Estimates, from a fitted model

For each compound: ML-estimated highest phonon frequency [meV]; ML-estimated coefficient of thermal conductivity [W/(m K)]
Ba0.06Pb0.94O2Br4N4 = 199 0.9
PrSbO4 = 91.4 4.5
NaSe2Sm = 22.2 2.4
AlAs4HO14Pt2 = 160 3.5
S3Te (Pnma, #62) = 49.7 1.6
KAl2CoNi2 = 48.2 24
CaLiPS4 = 73.2 1.8
BaH9Mn = 250 2.2